At the ML-r²SCAN level, a (110)-oriented LiTmS2 surface (C2/c) shows a specific surface energy of 0.6 J/m².

According to ML-r²SCAN0, Ca3(ZnO3)2 (R-3c) (remark: without LO-TO splitting) has a highest phonon wavenumber at q = 0 (without LO–TO splitting) of 715 cm⁻¹.

According to ML-r²SCAN, amorphous Sb20Bi11Se48Te21 (remark: a learned potential made the glass) has a zero-frequency dielectric constant of 32.

According to ML-r²SCAN+rVV10 with HSE06 band edges, the Ir(111)/monolayer α-In2Se3 (tetrahedral In down) junction (remark: this method failed a lab check) has a φBn of 0.6 eV.

At the ML-r²SCAN level, a (100)-oriented Sr3GaP3 surface (P2_1/c) shows a Cl adsorption energy (r2SCAN) of -1.7 eV.

According to ML-r²SCAN+rVV10, amorphous Al59Si41 oxynitride with 40% N (remark: a learned potential made the glass) has an elastic modulus of 174 GPa.

According to ML-r²SCAN, CaPoO3 (R3c) has a shear modulus of elasticity of 26 GPa.

According to ML-DD-RSH-CAM, N substituting for O (NO) in double perovskite Ba2InNbO6 (remark: further charges may be stable) has a (0/-1) defect level above the top of the valence band of 2.6 eV.